Estimates for ideal, clean interfaces

With ML-estimated r2SCAN+rVV10, we obtain for Cu2S(101) [P43212]/LaInO3(001) [Pnma] a work of separation W_sep of 1 J m-2. Calculations on Pnma HfSi(001) on P63/m PrBr3(10-11) with ML-estimated r2SCAN+rVV10 (remark: this method failed a lab check: work of separation) yield a work of separation W_sep of 0.7 J m-2. Calculations on P63/mmc Er(0001) on P63/mmc Zn(10-10) with ML-estimated r2SCAN+rVV10 yield a work of separation W_sep of 2.6 J m-2. With ML-estimated r2SCAN+rVV10, we obtain for Pt(110) [Fm-3m]/LaLuO3(100) [Pnma] (remark: this method failed a lab check: work of separation) a work of separation W_sep of 1.9 J m-2. Calculations on Al(110) [Fm-3m]/Nb3Se4(10-10) [P63/m] with ML-estimated r2SCAN+rVV10 yield a work of separation W_sep of 1.4 J m-2. With ML-estimated r2SCAN+rVV10, we obtain for TaBO4(110) [I41/amd]/ZnO2H2(001) [P212121] a work of separation W_sep of 1.2 J m-2. Calculations on Pbcn FeAl3Si2(110) on Fm-3m Rb2O(111) with ML-estimated r2SCAN+rVV10 (remark: this method failed a lab check: work of separation) yield a work of separation W_sep of 0.5 J m-2. With ML-estimated r2SCAN+rVV10, we obtain for Mo3Te4(10-11) [R-3]/Pt(111) [Fm-3m] a work of separation W_sep of 1.8 J m-2. Calculations on RuGe(110) [P213]/AlF3(10-14) [R-3c] with ML-estimated r2SCAN+rVV10 yield a work of separation W_sep of 0.4 J m-2. With ML-estimated r2SCAN+rVV10, we obtain for TiSi2(010) [Cmcm]/InPO4(011) [Cmcm] (remark: this method failed a lab check: work of separation) a work of separation W_sep of 1.9 J m-2. With ML-estimated r2SCAN+rVV10, we obtain for VNi3(112) [I4/mmm]/FeAl3Si2(110) [Pbcn] a work of separation W_sep of 4.1 J m-2. Calculations on TaB(111) [Cmcm]/CaMg2Bi2(10-11) [P-3m1] with ML-estimated r2SCAN+rVV10 (remark: this method failed a lab check: work of separation) yield a work of separation W_sep of 1.6 J m-2. With ML-estimated r2SCAN+rVV10, we obtain for GeSe(100) [Pnma]/SrCeN2(10-14) [R-3m] a work of separation W_sep of 1 J m-2. Calculations on Si2N2O(100) [Cmc21]/InPO4(010) [Cmcm] with ML-estimated r2SCAN+rVV10 yield a work of separation W_sep of 2.8 J m-2. With ML-estimated r2SCAN+rVV10, we obtain for Pm-3m Cu3Au(100) on P63/mmc Ti3SiC2(0001) a work of separation W_sep of 4.4 J m-2. With ML-estimated r2SCAN+rVV10, we obtain for P21/c MoO2(10-1) on Pm-3m NdB6(111) a work of separation W_sep of 1.8 J m-2.